Rough figures, taken from calculations and perturbed at random

{"compound": "hexagonal La2O3", "space_group": "P-3m1", "system": "complex of Sr replacing a La atom and Zr substituting for La", "method": "approximate HSE06", "energy gain upon Sr_La(-1) + Zr_La(+1) → Sr_La–Zr_La(0) [eV]": -0.23}
{"compound": "α-Al2O3", "system": "complex of a carbon atom occupying an oxygen site and zirconium at an aluminum site", "method": "approximate HSE06", "remark": "C_O–Zr_Al(+4) may not be converged; the host may rearrange around C_O–Zr_Al(+4)", "binding energy (positive if they attract) (C_O(+3) + Zr_Al(+1) → C_O–Zr_Al(+4)) [eV]": -1.34}
{"compound": "YOF", "space_group": "R-3m", "system": "interstitially diffusing Ru carrying total charge +1, rhombohedral, unpaired electrons: 1", "method": "approximate HSE06", "remark": "The lowest form's or the saddle's largest moves, in the smaller cell and then in HSE06, add up to over 0.8 Å, so HSE06's value is less sure", "migration energy (within the (0 0 1) plane) [eV]": 3.42}
{"compound": "diamond cubic Si", "space_group": "Fd-3m", "system": "nearest-neighbour configuration of Pt at a site normally held by Si and the S_Si substitutional defect", "method": "approximate HSE06", "equilibrium binding energy at the valence band's top [eV]": 1.24}
{"compound": "GeO2", "space_group": "P3121", "system": "interstitial Br carrying total charge -1, α-quartz", "method": "approximate r2SCAN", "energy barrier for diffusion (excluding formation) (along [0 0 1]) [eV]": 0.31}
{"compound": "rhombohedral LaAlO3", "system": "N substituting for O next to N in place of one O atom", "method": "approximate HSE06", "fixed-charge binding energy for N_O(0) + N_O(+1) → N_O–N_O(+1) [eV]": 2.06}
{"compound": "4H-SiC", "system": "substitutional Al on the Si site paired with C occupying one Si site at nearest-neighbour distance", "method": "approximate HSE06", "transition level above valence band (0/-1) [eV]": 1.21}
{"compound": "wurtzite AlN", "system": "nearest-neighbor pair of an extra, interstitial N atom and S in place of one N atom", "method": "approximate HSE06", "remark": "the host may rearrange around S_N–N_i(-2)", "binding energy (positive if they attract) (Fermi level at the conduction band's bottom) [eV]": 1.15}
{"compound": "β-Si3N4", "system": "B substituting for Si and one Hf atom in place of a host Si atom on neighbouring sites", "method": "approximate HSE06", "complex binding energy, B_Si(-1) + Hf_Si(0) → B_Si–Hf_Si(-1) [eV]": 0.4}
{"compound": "alpha-quartz SiO2", "space_group": "P3221", "system": "C substituting for O beside a C atom occupying an O site", "method": "approximate HSE06", "remark": "the host may rearrange around C_O–C_O(+2)", "transition level for +2/0 relative to the VBM [eV]": 1.62}
{"compound": "wurtzite GaN", "system": "Fe on the Ga sublattice as a nearest neighbour of the F-on-N substitution", "method": "approximate HSE06", "transition level above valence band (+2/+1) [eV]": 1.19}
{"compound": "cuprite (Cu2O)", "system": "Zn occupying one Cu site paired with N occupying one O site at nearest-neighbour distance", "method": "approximate HSE06", "binding energy (positive if they attract) (between neutral defects) [eV]": 1.68}